Machine-learning estimates for materials that may not exist (not simulated directly):

[ML-r2SCAN+rVV10 shifted to the HSE06 gap] K₂CeZnS₄ [P2/m, No. 10]: refractive index in the long-wavelength limit = 2.30
[ML-r²SCAN] Sm₄In₃Ga [P4/mmm, No. 123]: imaginary part of the dielectric constant due to interband transitions at 2 eV = 24.9
[ML-r2SCAN+rVV10] C₆H₁₆I₄N₂Pb [P2₁/c, No. 14]: hole effective mass along [001] = 0.291 mₑ
[ML-r2SCAN+rVV10] Ba₂Ga₂SnBi₄ [C2/m, No. 12]: imaginary part of the dielectric constant due to interband transitions at 0.75 eV = 28.9
[ML-r2SCAN+rVV10] SrSb [P-6m2, No. 187]: Debye temperature (Θ_D) = 207 K
[ML-r²SCAN] Cu6PdZn [P4/mmm]: density of states at the Fermi level with spin-orbit coupling = 0.278 per eV per atom
[ML-r2SCAN+rVV10 shifted to the HSE06 gap] SnBiInCl₆ [P-31c, No. 163]: estimated excess of the optical onset over the energy gap = 0.095 eV
[ML-r²SCAN] Cu₂S(BiS₄) [Pc, No. 7]: largest sphere-integrated spin magnetic moment = 0.38 μ_B